A fitted model's guesses for real and hypothetical materials

We ran ML-r2SCAN+rVV10 on BaGeTe3Mo6S4 (P-6) and found that its shear modulus is 25.7 GPa. We ran ML-r²SCAN on amorphous Co70P30 alloy (remark: a learned potential made the glass) and found that its dens. is 7.71 g/cm^3.